Approximate values from a learned model for materials that may not exist:

| formula | symmetry | case | method | ionization potential [eV] |
|---|---|---|---|---|
| Ca3P2 | Ia-3 | (111) surface, from the bulk band edges | ML-HSE06 hybrid DFT | 3.78 |